Estimated by a model fitted to DFT

ML-estimated DFT-HSE06 gives selenium interstitial migration in zinc-blende gallium antimonide (neutral) a migration barrier of 0.91 eV.